{"formula": "Ca₂PuO₂(VO₄)₂", "sg": "C2/m", "xc": "ML-r2SCAN shifted to the HSE06 gap", "ideal solar cell efficiency for a 0.5 μm thick absorber with direct absorption only [%]": 2.0}
{"formula": "Rb₂BaBi₂PbO₇", "sg": "P1", "xc": "ML-r2SCAN shifted to the HSE06 gap", "ideal solar cell efficiency for a 0.5 μm thick absorber with direct absorption only [%]": 7.3}
{"formula": "Na₈TiSb₄", "sg": "Fd-3m", "xc": "ML-r2SCAN+rVV10 shifted to the HSE06 gap", "ideal solar cell efficiency for a 0.5 μm thick absorber with direct absorption only [%]": 26.1}
{"formula": "C₇H₉CuW₃N₅O₁₀", "sg": "P2₁/m", "xc": "ML-r2SCAN+rVV10 shifted to the HSE06 gap", "ideal solar cell efficiency for a 0.5 μm thick absorber with direct absorption only [%]": 0.7}
{"formula": "TiRuTeO₆", "sg": "P312", "xc": "ML-r2SCAN shifted to the HSE06 gap", "ideal solar cell efficiency for a 0.5 μm thick absorber with direct absorption only [%]": 26.8}
{"formula": "Na₂TaNbN₄", "sg": "I-4", "xc": "ML-r2SCAN shifted to the HSE06 gap", "ideal solar cell efficiency for a 0.5 μm thick absorber with direct absorption only [%]": 0.5}
{"formula": "Ba(SnF₂)₅(AsF₆)₂", "sg": "Fmmm", "xc": "ML-r2SCAN shifted to the HSE06 gap", "ideal solar cell efficiency for a 0.5 μm thick absorber with direct absorption only [%]": 0.0}
{"formula": "RbKAgP", "sg": "P2₁/m", "xc": "ML-r2SCAN+rVV10 shifted to the HSE06 gap", "ideal solar cell efficiency for a 0.5 μm thick absorber with direct absorption only [%]": 17.9}
{"formula": "Rb₃BrCl₂", "sg": "P-3m1", "xc": "ML-r2SCAN+rVV10 shifted to the HSE06 gap", "ideal solar cell efficiency for a 0.5 μm thick absorber with direct absorption only [%]": 0.0}
{"formula": "Mn₃Zr₅O₁₆", "sg": "Cm", "xc": "ML-r2SCAN+U shifted to the HSE06 gap", "ideal solar cell efficiency for a 0.5 μm thick absorber with direct absorption only [%]": 1.1}
{"formula": "SrMg₃Cd₄Te₂S₆", "sg": "P-1", "xc": "ML-r2SCAN+rVV10 shifted to the HSE06 gap", "ideal solar cell efficiency for a 0.5 μm thick absorber with direct absorption only [%]": 8.3}
{"formula": "Cs₃PbZn₂F₉", "sg": "P-3m1", "xc": "ML-r2SCAN shifted to the HSE06 gap", "ideal solar cell efficiency for a 0.5 μm thick absorber with direct absorption only [%]": 0.0}